Pm-3m HoRh(111) on R-3c GaF3(01-12) by ML-r2SCAN+rVV10 with HSE06 band edges (remark: this method failed a lab check; 4f levels left out) => n-type Schottky barrier 0.80 eV
glassy Se76Ta24 by ML-DFT-r2SCAN (remark: a learned potential made the glass) => static dielectric constant 14.3
glassy Zn0.76Si0.24O1.24 by ML-DFT-r2SCAN (remark: a learned potential made the glass) => static dielectric constant 10.0
Hf0.7Zr0.3O2/GaN gate stack by ML-r2SCAN with hybrid band edges (remark: a learned potential made the glass; this method failed a lab check) => CBO (barrier for electrons) 1.67 eV